ML estimates for real and hypothetical materials:

[ML-r²SCAN+rVV10] SnHgCu2S2Se2 in Fmm2: ΔE_f = -0.34 eV/atom
[ML-DFT (r2SCAN)] Lu5Si3C in P63/mcm: estimated energy gap = 0.00 eV
[ML-hybrid DFT (HSE06)] VAlLa3S7 in P63: high-frequency dielectric constant = 6.11
[ML-DFT (r2SCAN)] magnesium in molybdenum at 500 K: grain-boundary segregation free energy ΔG_seg = -0.54 eV